Surrogate-model predictions

* rhombohedral Bi$_3$Se$_4$ (0001)/rhombohedral GeTe (11-20) stack: surrogate r²SCAN+rVV10 (remark: this method failed a lab check: work of separation) interface separation energy 0.27 J/m2
* cubic Nb$_3$Au (100)/cubic CdF$_2$ (110) stack: surrogate r²SCAN+rVV10 (remark: this method failed a lab check: work of separation) interface separation energy 2.35 J/m2
* hexagonal Ru (10-11)/cubic NbIr$_3$ (111) stack: surrogate r²SCAN+rVV10 interface separation energy 5.86 J/m2
* Fm-3m ZrO2(111) on C2221 Y3TaO7(110): surrogate r²SCAN+rVV10 interface separation energy 3.27 J/m2
* Ta (110) coating on N-ended Ti$_3$AlN (001): surrogate r²SCAN+rVV10 (remark: this method has passed no lab check, and failed one on pairs that react) work of interfacial separation per unit area 3.81 J/m2
* R-3m RbErO2(10-14) on Ibam Ba2ZnBi2(010): surrogate r²SCAN+rVV10 interface separation energy 0.58 J/m2
* rhombohedral PdCoO$_2$ (0001)/orthorhombic ZrPtGe (001) stack: surrogate r²SCAN+rVV10 interface separation energy 4.49 J/m2
* cubic ZnTe (100)/tetragonal MgGeAs$_2$ (001) stack: surrogate r²SCAN+rVV10 interface separation energy 1.38 J/m2
* cubic ScNi$_2$ (110)/tetragonal ZrAl$_3$ (001) stack: surrogate r²SCAN+rVV10 interface separation energy 4.06 J/m2
* tetragonal PrOCl (001)/monoclinic Al$_2$O$_3$ (100) stack: surrogate r²SCAN+rVV10 interface separation energy 0.34 J/m2
* TiSi$_2$ (021) (Cmcm)/rhombohedral GeTe (11-20) stack: surrogate r²SCAN+rVV10 (remark: this method failed a lab check: work of separation) interface separation energy 1.01 J/m2
* tetragonal BaTiO$_3$ (210)/tetragonal CuGaTe$_2$ (110) stack: surrogate r²SCAN+rVV10 interface separation energy 0.82 J/m2
* cubic CoSi (111)/cubic Ti$_2$C (111) stack: surrogate r²SCAN+rVV10 interface separation energy 5.23 J/m2
* orthorhombic RuB$_2$ (110)/cubic Na (110) stack: surrogate r²SCAN+rVV10 interface separation energy 1.91 J/m2
* La(111) on Ta2Si(101) (CuAl2 structure): surrogate r²SCAN+rVV10 (remark: this method has passed no lab check, and failed one on pairs that react) work of interfacial separation per unit area 2.94 J/m2
* Ir (111) coating on ZnWO$_4$ (010): surrogate r²SCAN+rVV10 (remark: this method failed a lab check: a work of adhesion's change between two substrates) work of interfacial separation per unit area 1.03 J/m2
* rhombohedral KLaS$_2$ (0001)/trigonal CaI$_2$ (0001) stack: surrogate r²SCAN+rVV10 interface separation energy 0.17 J/m2
* orthorhombic PdGe (011)/cubic HoMg (100) stack: surrogate r²SCAN+rVV10 interface separation energy 3.13 J/m2
* cubic SrTl (110)/tetragonal Cu$_2$CdSnS$_4$ (103) stack: surrogate r²SCAN+rVV10 (remark: this method failed a lab check: work of separation) interface separation energy 1.51 J/m2
* R-3m Bi3Se4(0001) on Pm-3m TiRu(111): surrogate r²SCAN+rVV10 interface separation energy 2.45 J/m2
* orthorhombic YSi (001)/cubic LaMg$_3$ (100) stack: surrogate r²SCAN+rVV10 interface separation energy 1.88 J/m2
* C2/m CuAl(10-1) on R-3m TlErS2(0001): surrogate r²SCAN+rVV10 (remark: this method failed a lab check: work of separation) interface separation energy 0.6 J/m2
* cubic FeRh (110)/trigonal SiO$_2$ (10-11) stack: surrogate r²SCAN+rVV10 (remark: this method failed a lab check: work of separation) interface separation energy 2.08 J/m2
* cubic LaH$_2$ (111)/cubic V$_3$Sb (100) stack: surrogate r²SCAN+rVV10 interface separation energy 2.02 J/m2
* Fm-3m VH2(110) on C2/m Al2O3(100): surrogate r²SCAN+rVV10 (remark: this method failed a lab check: work of separation) interface separation energy 1.21 J/m2
* rhombohedral Sb (0001)/cubic NiSi$_2$ (110) stack: surrogate r²SCAN+rVV10 interface separation energy 0.7 J/m2
* Ag (001) coating on baddeleyite-structured HfO$_2$ (111): surrogate r²SCAN+rVV10 (remark: this method failed a lab check: a work of adhesion's change between two substrates) work of interfacial separation per unit area 0.73 J/m2
* P63/mmc TaS2(0001) on R-3m PtCoO2(0001): surrogate r²SCAN+rVV10 interface separation energy 3.32 J/m2
* tetragonal CaCrO$_4$ (100)/hexagonal LiO (10-10) stack: surrogate r²SCAN+rVV10 interface separation energy 0.4 J/m2
* cubic CdO (100)/tetragonal Si$_3$Ge (110) [diamond structure (100)] stack: surrogate r²SCAN+rVV10 interface separation energy 2.25 J/m2
* tetragonal RuO$_2$ (100)/orthorhombic Sc$_2$S$_3$ (001) stack: surrogate r²SCAN+rVV10 (remark: this method failed a lab check: work of separation) interface separation energy 0.97 J/m2
* Pm-3m TiRe(110) on P63/mmc Tl(10-11): surrogate r²SCAN+rVV10 interface separation energy 2.26 J/m2